Calculated results with some random noise added

[approximate hybrid DFT (HSE06)] m-hafnia, hafnium-site tin paired with oxygen-site sulfur (remark: a level of S_O–Sn_Hf may be missing): pair binding energy for S_O^× + Sn_Hf^× ⇌ (S_O-Sn_Hf)^× (isolated defects minus complex) = 0.88 eV
[approximate hybrid DFT (HSE06)] m-zirconium dioxide, interstitial fluorine atom paired with zirconium-site yttrium (remark: Y_Zr–F_i(0) can rearrange into a lower defect; the host may rearrange around Y_Zr–F_i(0); Y_Zr–F_i can rearrange into a lower defect; the host may rearrange around Y_Zr(+1); F_i(+1) can rearrange into a lower defect; F_i can rearrange into a lower defect): pair binding energy for Fermi level at the host's own trapped hole's level (isolated defects minus complex) = 1.49 eV
[approximate hybrid DFT (HSE06)] beta-gallium(III) oxide (C2/m, #12), oxygen self-interstitial paired with oxygen-site fluorine (remark: F_O–O_i(-1) has rearranged away from the named sites): pair binding energy for F_O^• + O_i′′ ⇌ (F_O-O_i)′ (isolated defects minus complex) = 2.69 eV